Calculated results with some random noise added

Formula & Symmetry & Case & Functional & Remark & Result \\
\hline
polar orthorhombic HfO2 & - & Ti_Hf-V_O pair & approximate HSE06 & - & association energy for Ti_Hf(-2) + v_O(-2) → Ti_Hf–v_O(-4) 0.12 eV \\
zircon-type HfSiO4 & - & N in place of one O atom next to Ti in place of one Hf atom & approximate HSE06 & - & binding energy for N_O(0) + Ti_Hf(0) → N_O–Ti_Hf(0) 0.34 eV \\
hexagonal BN & - & 1NN complex of the B vacancy with C occupying one N site & approximate HSE06 & C_N–v_B(+1) can rearrange into a lower defect; C_N–v_B can rearrange into a lower defect; v_B can rearrange into a lower defect & binding energy of the +1 complex 5.28 eV \\
wurtzite ZnO & P63mc & substitutional nitrogen on the oxygen sublattice & approximate HSE06 & the host may rearrange around N_O(+3) & transition level above valence band (+3/0) 0.32 eV \\
B1 MgO & - & H interstitial next to an extra, interstitial H atom & approximate HSE06 & - & binding energy (positive if they attract) (between neutral defects) 4.01 eV \\
hexagonal GaN & - & Mn on Ga's site next to Sn on Ga's site & approximate HSE06 & - & complex binding energy, Mn_Ga(-1) + Sn_Ga(+1) → Mn_Ga–Sn_Ga(0) 0.91 eV \\
β-Ga2O3 & - & complex of In substituting for Ga and Ti at a Ga site & approximate HSE06 & - & stabilization energy of the pair in In_Ga(0) + Ti_Ga(+1) → In_Ga–Ti_Ga(+1) -0.17 eV \\
quartz (SiO2) & P3221 & complex of substitutional F on the O sublattice and P at a Si site & approximate HSE06 & - & 0/-2 level relative to the VBM 7.63 eV \\
BAs & F-43m & Zn in interstitial configuration in charge state 0, zinc-blende & approximate HSE06 & In r2SCAN a form with the displaced host atom further from the guest, or the host further rearranged, lies up to 0.3 eV below the lowest compact form & migration enthalpy (in all three dimensions) 0.92 eV \\
α-Al2O3 & R-3c & nearest-neighbor pair of a C_O substitution and carbon replacing an oxygen atom & approximate HSE06 & C_O–C_O(+8) may not be converged; the host may rearrange around C_O–C_O(+8); C_O(+6) may not be converged; a level of C_O–C_O may be missing & binding energy (Fermi level at the valence band's top) -6.71 eV \\
tetragonal GeO2 & - & N occupying one O site in the first coordination shell of one Al atom in place of a host Ge atom & approximate HSE06 & - & transition level above valence band (-1/-2) 3.13 eV \\
rutile SnO2 & - & In on the Sn site paired with a vacant O site & approximate HSE06 & - & neutral complex dissociation energy 2.47 eV \\
Pt & - & Nb_Pt-V_Pt pair, fcc & approximate r2SCAN & The lowest form has the vacancy as far from the guest as the definition allows, so they may repel, and be kept together only by the definition & migration barrier (in all three dimensions) 2.59 eV \\
cubic GaAs & - & Te_As substitutional defect directly beside substitutional As on the Ga site & approximate HSE06 & - & binding energy (Fermi level at the conduction band's bottom) 0.32 eV \\
germanium & - & substitutional Bi on the Ge site in the first coordination shell of the H_i defect & approximate HSE06 & - & fixed-charge binding energy (q = 0) 1.1 eV \\
Ni & Fm-3m & vanadium migration by the vacancy mechanism, fcc, on Ni's site, paired with a vacancy of Ni & approximate DFT-r2SCAN & - & 3D migration barrier 1.14 eV \\
HfZrO4 & Pc & In migration by the interstitial mechanism, ordered ferroelectric, charge +3 & approximate r2SCAN & r2SCAN's barrier changed by +0.40 eV from the smaller supercell to the larger, so it may not be converged in the cell's size & migration barrier (along [1 0 0]) 2.29 eV \\
bixbyite Y2O3 & - & nearest-neighbour configuration of a single O vacancy and F at a site normally held by O & approximate HSE06 & - & reaction energy gain for F_O(+1) + v_O(+1) → F_O–v_O(+2) -0.04 eV \\
monoclinic ZrO2 & - & Ti substituting for Zr beside substitutional Ga on the Zr sublattice & approximate HSE06 & - & binding energy of the complex formed via Ga_Zr(-1) + Ti_Zr(0) → Ga_Zr–Ti_Zr(-1) -0.45 eV \\
3C-SiC & - & vacancy of C next to interstitial H & approximate HSE06 & the atom fills the vacancy & energy lowering upon pairing, v_C(+2) + H_i(+1) → v_C–H_i(+3) 0.57 eV \\
β-Si3N4 & - & O_i defect directly beside Si at a site normally held by N & approximate HSE06 & Si_N–O_i can rearrange into a lower defect; the host may rearrange around O_i(-2) & binding energy (positive if they attract) (Fermi level at mid-gap) 3.59 eV \\
wurtzite AlN & - & H_i-H_i pair & approximate HSE06 & - & binding energy for E_F pinned at mid-gap 1.13 eV \\
rutile TiO2 & - & Al replacing a Ti atom paired with Nb on the Ti site & approximate HSE06 & sensitive to the host's soft mode & energy gain upon Al_Ti(-1) + Nb_Ti(0) → Al_Ti–Nb_Ti(-1) 0.01 eV \\
InGaZnO4 & - & Al_int^+3, ordered crystalline & approximate HSE06 & r2SCAN's barrier changed by +0.46 eV from the smaller supercell to the larger, so it may not be converged in the cell's size; In r2SCAN a form with the displaced host atom further from the guest, or the host further rearranged, lies up to 0.2 eV below the lowest compact form & activation energy for migration (along [0 1 0]) 2.43 eV \\
Si2N2O & Cmc21 & mobile interstitial Cr with charge +2, orthorhombic, unpaired electrons: 4 & approximate r2SCAN & - & activation energy for migration (along [0 0 1]) 0.37 eV \\
zinc-blende InP & F-43m & C on P's site next to Se on P's site & approximate HSE06 & - & energy released by the reaction C_P(-1) + Se_P(+1) → C_P–Se_P(0) 0.33 eV \\
Si & - & -1 state of vacancy-mediated Sn_Si (V_Si partner), diamond-cubic, unpaired electrons: 1 & approximate HSE06 & - & diffusion barrier (in all three dimensions) 1.49 eV \\
A-type La2O3 & - & nearest-neighbor pair of a H_i interstitial and a N atom occupying an O site & approximate HSE06 & - & fixed-charge binding energy for N_O(-1) + H_i(+1) → N_O–H_i(0) 1.49 eV \\
SnO & P4/nmm & mobile interstitial Cr, q = +1, tetragonal, unpaired electrons: 3 & approximate HSE06 & If the spin changes on the way, to 5 unpaired electrons, the barrier in r2SCAN could be as low as 1.24 eV; If the spin changes on the way, to 5 unpaired electrons, the barrier in HSE06 could be as low as 1.06 eV & migration barrier (within the (0 0 1) plane) 1.4 eV \\
YOF & R-3m & Ta migration by the interstitial mechanism, rhombohedral, charge +5 & approximate r2SCAN & In r2SCAN a form with the displaced host atom further from the guest, or the host further rearranged, lies up to 0.3 eV below the lowest compact form; In r2SCAN the search met a form with two or more host atoms on other elements' sites, 3.6 eV under the path's top; The r2SCAN search in 96 sites also met a path whose top is at only about 2.0 eV & migration barrier (within the (0 0 1) plane) 3.6 eV \\